Rh3SmC in Pm-3m, (1 1 0) facet by ML-r2SCAN => γ_surf 1.92 J m⁻²
Al5Se in P-3m1, (01-12) facet by ML-r2SCAN+rVV10 => γ_surf 0.70 J m⁻²
AgAuLu2 in Fm-3m, (2 1 1) facet by ML-r2SCAN+rVV10 => γ_surf 1.50 J m⁻²
Sr2Hg2Nb3Cl10 in I4/mmm, (001) surface by ML-r2SCAN+rVV10 => γ_surf 0.16 J m⁻²
MgGe64 in P-43m, (1 1 0) facet by ML-r2SCAN+rVV10 => γ_surf 1.20 J m⁻²
CrMnSr2N2 in P-3m1, (0001) facet by ML-r2SCAN => γ_surf 0.72 J m⁻²
GeSi in P-3m1, (01-11) facet by ML-r2SCAN => γ_surf 1.29 J m⁻²
Sn2MgO5 in C2/c, (1 1 -1) facet by ML-r2SCAN => γ_surf 1.43 J m⁻²
WSi2Ir in I4/mmm, (0 0 1) facet by ML-r2SCAN => γ_surf 2.06 J m⁻²
Mo2C in Cmmm, (1 1 1) facet by ML-r2SCAN => γ_surf 2.68 J m⁻²
Sn2VHf2P4 in P-3, (11-21) facet by ML-r2SCAN => γ_surf 0.83 J m⁻²
BeW2Te in Amm2, (0 1 1) facet by ML-r2SCAN => γ_surf 0.51 J m⁻²
Be3SrTe6 in C2/m, (0 0 1) facet by ML-r2SCAN => γ_surf 0.25 J m⁻²
HgCs2AsBr6 in Fm-3m, (1 1 1) facet by ML-r2SCAN => γ_surf 0.07 J m⁻²
Hf3Si in Cmcm, (021) surface by ML-r2SCAN => γ_surf 2.12 J m⁻²
CrScC2 in Pnma, (1 0 0) facet by ML-PBEsol => γ_surf 2.50 J m⁻²
TaBiBa2O6 in P-1, (1 -1 1) facet by ML-r2SCAN => γ_surf 0.65 J m⁻²
GaAg3FeLi in P-6, (0001) facet by ML-r2SCAN => γ_surf 0.95 J m⁻²
InHf5Sb3 in P6_3/mcm, (10-10) facet by ML-r2SCAN => γ_surf 1.08 J m⁻²
SrSnGa2O6 in R-3, (0001) facet by ML-r2SCAN => γ_surf 0.89 J m⁻²
MgNi3O4 in Pm-3m, (100) surface by ML-r2SCAN+U => γ_surf 1.14 J m⁻²
OsCoZn3Zr18Ba2O9 in P3m1, (11-20) facet by ML-r2SCAN => γ_surf 1.42 J m⁻²
Bi2GeS5 in Cmc2_1, (0 1 0) facet by ML-r2SCAN+rVV10 => γ_surf 0.34 J m⁻²
LaIrSi3 in I4mm, (100) surface by ML-r2SCAN => γ_surf 1.29 J m⁻²
Co2Mn8C in Pmmm, (0 2 1) facet by ML-r2SCAN => γ_surf 1.92 J m⁻²
GaRhCoMg in F-43m, (2 1 0) facet by ML-r2SCAN => γ_surf 1.76 J m⁻²
Pt3CaO6 in Cmmm, (2 0 1) facet by ML-r2SCAN => γ_surf 1.32 J m⁻²
Fe3Te2 in Cmcm, (1 3 0) facet by ML-r2SCAN => γ_surf 0.25 J m⁻²
Sn3H20C13S6O27 in P2/m, (1 1 0) facet by ML-r2SCAN => γ_surf 0.13 J m⁻²
CoHf2 in P-3m1, (02-21) facet by ML-PBEsol => γ_surf 1.94 J m⁻²
Rh2SnRaO6 in Cmcm, (0 0 1) facet by ML-r2SCAN => γ_surf 0.84 J m⁻²
monoclinic Nb2SrO6, (1 1 -1) facet by ML-r2SCAN => γ_surf 0.90 J m⁻²